Values estimated by a neural network (not first-principles results):

ML-HSE06 run on CuLaSrSe3(101) [Pnma], from the bulk band edges finished: electron affinity (EA) = 4.09 eV
ML-r²SCAN run on YAu2InMg [P21/c] finished: imaginary relative permittivity (2nk) at 633 nm = 19.9
ML-r²SCAN run on In10Pb3GeO20 [C2/m] finished: energy offset of the second conduction band from the first = 0.88 eV
ML-r²SCAN+rVV10 run on rock-salt LiF(100) on hexagonal V2AlC(0001) finished: shortest interatomic distance across the interface = 2.22 Å